Machine-learned estimates follow: all values approximate what the named method would give, and none is a calculation or measurement. Some random noise has been added.

As for the H_As substitutional defect directly beside the W interstitial in zinc-blende AlAs, the neutral complex binding energy with ML-estimated HSE06 comes out at about 2.4 eV.
For the binding energy (cost of moving the two defects far apart, all species neutral) for the V_O defect with W occupying one Ti site as its nearest neighbour in TiO2 (P42/mnm), the ML-estimated HSE06 value is 0.4 eV.
When Sb on the La sublattice and Ca substituting for La in adjacent positions in the LaAlO3 (R-3c) lattice is treated with ML-estimated HSE06, the defect binding energy (pair and separate parts all uncharged, positive means bound) is 3.85 eV.
The ML-estimated r2SCAN functional places the solute segregation energy (energy with the dopant at its preferred interface site less that with it in the semiconductor) for the Ti_i defect at the interface of Ge(110) with an overlayer of Ru2Si (remark: an idealized interface) at about -3.73 eV.
